Estimates for ideal, clean interfaces

## delafossite PtCoO₂ (0001) grown on chalcopyrite CuAlTe₂ (001)
surrogate r2SCAN+rVV10 results
remark: this method failed a lab check: work of separation
separation work: 3.56 J/m2

## α-Ga (100) grown on hexagonal SrAg₅ (101̄0)
surrogate r2SCAN+rVV10 results
separation work: 1.66 J/m2